These calculated values have been blurred a little, so none is exact.

[approximate HSE06 + SOC] The barrier height for electrons going from GaP to AlP for the junction between GaP and AlP, strained to GaP (001) is -0.65 eV.
Result for a tellurium-on-arsenic substitution paired with a sulfur-on-arsenic substitution in As1 Ga1 (remark: the host may rearrange around S_As–Te_As(0)), approximate DFT-HSE06 level, binding energy (neutral pair from neutral constituents, isolated defects minus complex): -0.48 eV.
Note that the approximate DFT-r2SCAN energy of the lowest-lying structure found with net charge -2 and pair distance 4.6 Å, referenced to the closest pair for a niobium-on-tungsten substitution paired with a nitrogen-on-sulfur substitution in tungstenite (WS<sub>2</sub>) (P6<sub>3</sub>/mmc, hexagonal) is about -0.4 eV.
Question: For a scandium vacancy paired with a silicon-on-scandium substitution in cubic Sc<sub>2</sub>O<sub>3</sub> (remark: the host may rearrange around Si_Sc–v_Sc(+3); the host may rearrange around v_Sc(+2); a lower state of v_Sc(+2) may be missing), what is the binding energy ((Si<sub>Sc</sub>-V<sub>Sc</sub>) (q = +3) formed from Si<sub>Sc</sub> (q = +1) + V<sub>Sc</sub> (q = +2), isolated defects minus complex) in approximate PBE0? Answer: 0.67 eV.
In approximate DFT-HSE06, the metastable transition level (6+/5+) below E<sub>c</sub> associated with a niobium-on-zirconium substitution paired with a carbon-on-oxygen substitution in monoclinic ZrO<sub>2</sub> (remark: the host may rearrange around C_O–Nb_Zr(+5); C_O–Nb_Zr(+5) may not be converged) is 3.13 eV.
Modelling the cubic ScNiBi(110)/orthorhombic KO(010) heterojunction with approximate r2SCAN+rVV10 with HSE06 band edges, one finds that the barrier height for holes going from ScNiBi to KO is about 2.87 eV.
Within approximate DFT-r2SCAN, the GB segregation energy E<sub>seg</sub> per defect for a Σ9(221) boundary in copper with sulfur replacing the host atom at the tightly packed site comes to -0.7 eV.
The approximate HSE06 + SOC prediction for the barrier height for holes going from Si<sub>0.5625</sub>Ge<sub>0.4375</sub> to Si<sub>0.875</sub>Sn<sub>0.125</sub> of the junction between SiGe (Ge content 43.75%) and SiSn (Sn content 12.5%), strained to Si<sub>0.5</sub>Ge<sub>0.5</sub> (001) is about 0.0 eV.
Modelling S for Ge in plane 1 (site 7, with 3 Ti, 1 Ge and 2 Si as neighbours) at a contact of amorphous Ti0.50(Si,Ge)0.50 on Si0.5Ge0.5, wide sample 2 with approximate r2SCAN (VASP, relaxed), one finds that the E<sub>seg</sub> (bulk → site) is about -2.08 eV.
The approximate r2SCAN+rVV10 with HSE06 band edges functional places the barrier height for electrons going from Ta<sub>2</sub>O<sub>5</sub> to WSe<sub>2</sub> for the hexagonal WSe<sub>2</sub>(0001)/monoclinic Ta<sub>2</sub>O<sub>5</sub>(100) heterojunction at 0.4 eV.
For cubic RuAl(110)/rhombohedral Sb<sub>2</sub>Te<sub>3</sub>(0001) (remark: this method failed a lab check: a barrier's change between two metals on one substrate), we find the approximate r2SCAN+rVV10 with HSE06 band edges Schottky barrier height for electrons to be about -0.28 eV.
We report the approximate DFT-r2SCAN energy of segregation to the interface from within Al<sub>0.25</sub>Ga<sub>0.75</sub>As for substitutional Bi on the As site at the Al<sub>0.25</sub>Ga<sub>0.75</sub>As/GaAs(001) interface (0.78×10¹⁴ atoms/cm²) as -0.1 eV.
What does approximate DFT-r2SCAN give for the dopant segregation energy (interface minus Si bulk) of C_Ge or C_Si at the Ge/Si(111) interface (1.95×10¹⁴ atoms/cm²)? -0.05 eV.
The approximate DFT-r2SCAN number for the highest transition-state energy among solute hops of migration of the Bi<sub>Si</sub>–V<sub>Si</sub> pair in 4H-SiC (1+ charge state, unpaired electrons: 2) is about 5.2 eV.
The binding energy (neutral pair from neutral constituents, isolated defects minus complex) for a substitutional antimony impurity paired with a substitutional bismuth impurity in Si, according to approximate DFT-HSE06, is 0.47 eV.
In this work, the GB segregation energy E<sub>seg</sub> per defect for the Ru(10-11) GB with O_i at site 3 at the approximate DFT-r2SCAN level is -0.5 eV.
In the case of Ni2Ga3 on AlGaN2(0001) (remark: this method failed its lab check), the Schottky barrier height for electrons from approximate r2SCAN with HSE06 band edges is about 1.6 eV.
